To the reader: each result here is what a machine-learned model estimates the named functional would give, not a calculation or measurement. Some random noise has been added.

Question: For the In(101)/sinoite-type Si2N2O(010) junction incorporating H at an areal density of 12.8 nm^-2 (remark: this method failed its lab check), what is the relaxed separation energy per unit area in ML-r2SCAN+rVV10? Answer: about 0.39 J/m2.
In the case of the interface between Pb(001) and FeSi-type RhSi(110) containing P impurities at 3.2e14 cm⁻² (remark: not checked against measurements), the relaxed work of separation (cost per unit area of detaching the film, with the impurity on the more favourable face) from ML-r2SCAN is 0.6 J/m².
Modelling SiGe containing Au substituting for Ge and a single S atom replacing Si as nearest neighbours with ML-HSE06, one finds that the neutral binding energy (referenced to the two isolated neutral defects, positive if pairing is favoured) is 1.8 eV.
The ML-HSE06 value of the defect-pair binding energy for Zr substituting for Ge directly beside Mo substituting for Ge in Ge (Fd-3m) (remark: all defects neutral) is 1.54 eV.
We report the ML-r2SCAN relaxed work of adhesion for N-ended ε-Fe2N-type Ta2N(11-21) covered first with P at a dose of 9.8e14 cm^-2 and then with AgMg(110) (remark: not checked against measurements) as 1.1 J/m².
ML-r2SCAN predicts the interface segregation energy (referenced to the dopant inside the semiconductor, negative if the best interface site attracts it) for the MnSi/Ge(001) interface with Se substituting for Ge (remark: an idealized interface) to be -2.4 eV.
With exchange and correlation described by ML-HSE06, the binding energy (cost of moving the two defects far apart, all species neutral) for Bi on the S sublattice with the S vacancy as its nearest neighbour in monolayer MoS2 is 1.9 eV.
The value we adopt for the ML-HSE06 binding energy (separated minus paired, all defects neutral) of a defect pair in Ge (Fd-3m) with interstitial F next to S at a site normally held by Ge is 1.9 eV.
The value we adopt for the ML-HSE06 binding energy (drop in energy from two distant neutral defects to one neutral pair) of interstitial Li paired with the P_Si substitutional defect at nearest-neighbour distance in SiGe, ordered as zinc blende (the real alloy is random) is 0.9 eV.
The short answer is that the ML-HSE06 defect binding energy (pair and separate parts all uncharged, positive means bound) for a complex of the Ag-on-Si substitution and Nb at an interstitial site at nearest-neighbour separation in 4H-SiC is 4.9 eV.
The binding energy (cost of moving the two defects far apart, all species neutral) that ML-HSE06 assigns to a complex of one Pd atom in an interstitial position and substitutional Zn on the Ge site at nearest-neighbour separation in rutile GeO2 is 4.72 eV.
ML-r2SCAN+rVV10 | the Li(110)/wurtzite-type AlN(11-20) boundary decorated with an amount of F equivalent to 0.50 ML (remark: this method failed its lab check) | relaxed work of separation (impurity left on the energetically preferred surface) | 2.0 J/m2
